Properties predicted by machine learning for real and hypothetical materials

## YMgAuO3 in I41/amd
ML-r2SCAN meta-GGA results
bulk modulus B0: 125 GPa

## melt-quenched amorphous (Al2O3)0.604(Ta2O5)0.17(La2O3)0.113(SiO2)0.113
an ML model of a learned potential results
ρ_mass: 4.58 g/cm^3

## amorphous B47Nb39Ge10Bi4 oxide
ML-r²SCAN with HSE06's shift results
remark: a learned potential made the glass; this method failed a lab check
predicted optical band gap (Tauc): 4.44 eV

## NaGa3F6 in Amm2, no. 38
ML-HSE06 hybrid DFT results
predicted energy band gap: 4.01 eV

## Mn2Co4ZnCu in P4/mmm, (001) surface
ML-r2SCAN meta-GGA results
surface formation energy: 2.03 J/m^2

## ZrCuGa5 in P4/mmm, no. 123
ML-r2SCAN meta-GGA results
shear modulus G: 30.8 GPa

## ordered VCrMo0.5W0.5O6 in P42nm, no. 102
ML-r²SCAN+U results
electron band mass: 2.9 mₑ

## BiTiSe2 in R-3m, no. 166
ML-HSE06 hybrid DFT results
predicted energy band gap: 0.00 eV

## Ca3Se2S in Cc, no. 9, (33-1) slab
ML-r2SCAN meta-GGA results
surface formation energy: 0.51 J/m^2

## V6Ga2N in I4/mmm, no. 139
ML-r2SCAN meta-GGA results
ΔHf: -0.52 eV per atom

## SiBr2 in P-3m1, no. 164
ML-HSE06, on the structure from r²SCAN+rVV10 results
HSE06 electronic dielectric constant: 5.10

## Tc gate on a-HfSiO4
ML-r2SCAN meta-GGA results
remark: a learned potential made the glass
unrelaxed W_sep: 1.58 J/m^2

## Zr6Ru2RhPt in R3, no. 146
ML-r2SCAN meta-GGA results
predicted energy band gap: 0.00 eV

## SrYCuSe3 in Cmcm, Mg on Y's site
ML-HSE06 hybrid DFT results
remark: further charges may be stable
acceptor ionization energy (0/-): 0.06 eV

## Al0.875Ga0.125N/In0.0625Ga0.9375N on Al0.625Ga0.375N(0001)
ML-HSE06 + SOC results
remark: this method failed a lab check
conduction-band edge of In0.0625Ga0.9375N above that of Al0.875Ga0.125N: -1.36 eV

## Th(100) (Fm-3m)/Ge(110) (Fd-3m) stack
ML-r²SCAN+rVV10 with HSE06 band edges results
remark: this method failed a lab check
n-type SBH: 0.62 eV